Surrogate-model predictions

ML-estimated r²SCAN+rVV10 run on cubic CdTe(110) on monoclinic LaTaO4(001) finished: work of separation (WoS) = 0.41 J m⁻²
ML-estimated r²SCAN+rVV10 run on hexagonal Hf5Al3N(10-10) on cubic MgAg(110) finished: work of separation (WoS) = 2.66 J m⁻²
ML-estimated r²SCAN+rVV10 run on Cu(001) coating on Li3PO4(110) (remark: this method failed a lab check: a work of adhesion's change between two substrates) finished: interfacial cleavage energy = 0.6 J m⁻²
ML-estimated r²SCAN+rVV10 run on cubic ZnGa2O4(100) on monoclinic NdS2(010) finished: work of separation (WoS) = 1.8 J m⁻²
ML-estimated r²SCAN+rVV10 run on tetragonal TiAl(101) on perovskite Ti3AlC(111) finished: work of separation (WoS) = 4.93 J m⁻²
ML-estimated r²SCAN+rVV10 run on trigonal Ni2In3(01-11) on rhombohedral Sb(0001) finished: work of separation (WoS) = 0.87 J m⁻²
ML-estimated r²SCAN+rVV10 run on orthorhombic ZrPtGe(101) on orthorhombic Ti6Ge5(010) finished: work of separation (WoS) = 2.89 J m⁻²
ML-estimated r²SCAN+rVV10 run on fcc Pb(100) on monoclinic Ga2S3(010) (remark: this method failed a lab check: work of separation) finished: work of separation (WoS) = 0.56 J m⁻²
ML-estimated r²SCAN+rVV10 run on rhombohedral CuAlO2(01-12) on cubic GeTe(110) finished: work of separation (WoS) = 0.62 J m⁻²
ML-estimated r²SCAN+rVV10 run on I4/mcm Hf2Si(211) on R-3m CuGaO2(01-12) (remark: this method failed a lab check: work of separation) finished: work of separation (WoS) = 2.13 J m⁻²
ML-estimated r²SCAN+rVV10 run on cubic CdSe(110) on tetragonal Pr2O2Te(103) finished: work of separation (WoS) = 0.63 J m⁻²
ML-estimated r²SCAN+rVV10 run on tetragonal AgLaOS(001) on tetragonal KrF2(112) finished: work of separation (WoS) = 1.06 J m⁻²
ML-estimated r²SCAN+rVV10 run on P-6m2 WN(0001) on P-3m1 BaMg2Sb2(0001) (remark: this method failed a lab check: work of separation) finished: work of separation (WoS) = 2.39 J m⁻²
ML-estimated r²SCAN+rVV10 run on bcc Ta(111) on cubic FeCo(110) finished: work of separation (WoS) = 4.34 J m⁻²
ML-estimated r²SCAN+rVV10 run on hexagonal NaO(10-10) on TiO2(100) [P4_2/mnm] finished: work of separation (WoS) = 1.17 J m⁻²
ML-estimated r²SCAN+rVV10 run on rhombohedral AgScO2(01-12) on orthorhombic GeSe(100) finished: work of separation (WoS) = 0.55 J m⁻²